## GaPbTe [No. 166]
ML-DD-RSH-CAM with spin-orbit coupling results
predicted bandgap: 0.26 eV

## AgZnGaTe3 [No. 8], H_i, at the allowed chemical potentials that minimize its formation energy
ML-r²SCAN+rVV10 with HSE06 band edges results
remark: further charges may be stable
formation energy for EF in the middle of the band gap: 1.75 eV

## monolayer InSe on NbN(100)
ML-r²SCAN+rVV10 with HSE06 band edges results
remark: this method failed a lab check
n-type Schottky barrier height: 0.27 eV

## NaCuMnSe2 [No. 156]
ML-r²SCAN and r²SCAN+rVV10 results
static relative permittivity: 11.7